Surrogate-model predictions

crystal	case	method	association energy (> 0 is attractive) for O_C⁰ + Cu_i¹⁻ -> (O_C-Cu_i)¹⁻ [eV]
4H-silicon carbide	O–Cu complex (O_C–Cu_i)	ML-predicted HSE06	1.31